Machine-learning estimates (not calculations):

[an ML model of the study of a defect (r2SCAN+rVV10, against HSE06's band edges)] Sr2CdSe3 (Pnma), Cd vacancy (remark: further charges may be stable): ΔH_f of the defect at E_F = E_VBM + E_g/2 in its most favorable growth limit = 0.63 eV
[ML-r2SCAN+rVV10 with HSE06 band edges] SiMo2S5O (P21/m), S on Mo's site, in the growth that favours it most (remark: further charges may be stable): ΔH_f (E_F = E_VBM + E_g/2) = 3.74 eV
[ML-r2SCAN with HSE06 band edges] Al4SnO7 (Pmn21), Cl on O's site, in the growth that favours it most (remark: further charges may be stable): ΔH_f (E_F = E_VBM + E_g/2) = 1.17 eV
[an ML model of the study of a defect (r2SCAN, against HSE06's band edges)] Sr2TiO4 (I4/mmm, tetragonal), Ti-site Mg (remark: further charges may be stable): ΔH_f of the defect at E_F = E_VBM + E_g/2 in its most favorable growth limit = 0.15 eV
[ML-r2SCAN+rVV10 with HSE06 band edges] CdSnSbP (Cc), interstitial Zn, in the growth that favours it most (remark: further charges may be stable): ΔH_f (E_F = E_VBM + E_g/2) = 1.71 eV
[ML-r2SCAN with HSE06 band edges] Na8N2Se (I41md, tetragonal), Na-site Zn, under the most favorable growth conditions for the defect (remark: further charges may be stable): ΔH_f (E_F = E_VBM + E_g/2) = 0.49 eV
[an ML model of the study of a defect (r2SCAN, against HSE06's band edges, with one trapped carrier's self-interaction removed)] ZnAlPS (R3m, rhombohedral), S-site N (remark: further charges may be stable): ΔH_f of the defect at E_F = E_VBM + E_g/2 in its most favorable growth limit = 1.82 eV
[an ML model of the study of a defect (r2SCAN, against HSE06's band edges)] cubic pyrochlore Ca2Ta2O7, interstitial Sc (remark: further charges may be stable): ΔH_f of the defect at E_F = E_VBM + E_g/2 in its most favorable growth limit = 0.73 eV
[ML-r2SCAN+rVV10 with HSE06 band edges] Bi2Te2S (R-3m, rhombohedral), Bi-site Sn, under the most favorable growth conditions for the defect (remark: further charges may be stable): ΔH_f (E_F = E_VBM + E_g/2) = 0.31 eV
[ML-r2SCAN with HSE06 band edges] TiCoSb (F-43m), interstitial H, in the growth that favours it most (remark: further charges may be stable): ΔH_f (E_F = E_VBM + E_g/2) = 1.29 eV
[an ML model of the study of a defect (r2SCAN+rVV10, against HSE06's band edges)] CdIn4As4Se (R3m), interstitial H (remark: further charges may be stable): ΔH_f of the defect at E_F = E_VBM + E_g/2 in its most favorable growth limit = 1.23 eV
[an ML model of the study of a defect (r2SCAN, against HSE06's band edges)] ZnH2C4O4 (C2/c, monoclinic), C-site N (remark: further charges may be stable): ΔH_f of the defect at E_F = E_VBM + E_g/2 in its most favorable growth limit = 2.18 eV
[ML-r2SCAN with HSE06 band edges] Cd5OS4 (I-4m2, tetragonal), S-site Cl, under the most favorable growth conditions for the defect (remark: further charges may be stable): ΔH_f (E_F = E_VBM + E_g/2) = -0.78 eV
[an ML model of the study of a defect (r2SCAN, against HSE06's band edges)] Ge3N4 (P31c, trigonal), Ge-site P (remark: further charges may be stable): ΔH_f of the defect at E_F = E_VBM + E_g/2 in its most favorable growth limit = 0.10 eV
[ML-r2SCAN with HSE06 band edges] CaPbTi2O6 (Pmc21, orthorhombic), Ca-site Ni, under the most favorable growth conditions for the defect (remark: further charges may be stable): ΔH_f (E_F = E_VBM + E_g/2) = 1.04 eV
[ML-r2SCAN+rVV10 with HSE06 band edges] CuCdAlTe3 (C2221, orthorhombic), Al vacancy, under the most favorable growth conditions for the defect (remark: further charges may be stable): ΔH_f (E_F = E_VBM + E_g/2) = 0.96 eV
[ML-r2SCAN+rVV10 with HSE06 band edges] CaMoSO6 (I-4, tetragonal), Ca-site W, under the most favorable growth conditions for the defect (remark: further charges may be stable): ΔH_f (E_F = E_VBM + E_g/2) = 4.13 eV
[an ML model of the study of a defect (r2SCAN+rVV10, against HSE06's band edges)] Be2SiS2Br4 (Ibam, orthorhombic), Si-site P (remark: further charges may be stable): ΔH_f of the defect at E_F = E_VBM + E_g/2 in its most favorable growth limit = 1.41 eV
[ML-r2SCAN with HSE06 band edges] ordered Cs0.5Rb0.5C (Pnma, orthorhombic), antisite Cs on the Rb sublattice, under the most favorable growth conditions for the defect (remark: further charges may be stable): ΔH_f (E_F = E_VBM + E_g/2) = 0.15 eV
[ML-r2SCAN with HSE06 band edges] Rb2PaTaO6 (Fm-3m), F on O's site, in the growth that favours it most (remark: further charges may be stable): ΔH_f (E_F = E_VBM + E_g/2) = -0.77 eV
[an ML model of the study of a defect (r2SCAN, against HSE06's band edges)] ZnBeO2 (I-42d, tetragonal), interstitial H (remark: further charges may be stable): ΔH_f of the defect at E_F = E_VBM + E_g/2 in its most favorable growth limit = 1.34 eV
[an ML model of the study of a defect (r2SCAN, against HSE06's band edges)] Na3As (P63cm, hexagonal), As-site Si (remark: further charges may be stable): ΔH_f of the defect at E_F = E_VBM + E_g/2 in its most favorable growth limit = 0.92 eV
[ML-r2SCAN with HSE06 band edges] CaSiO3 (P21/c, monoclinic), Ca-site Rb, under the most favorable growth conditions for the defect (remark: further charges may be stable): ΔH_f (E_F = E_VBM + E_g/2) = 0.82 eV
[ML-r2SCAN with HSE06 band edges] BaCaO2 (Pnma), interstitial O, in the growth that favours it most (remark: further charges may be stable): ΔH_f (E_F = E_VBM + E_g/2) = 0.96 eV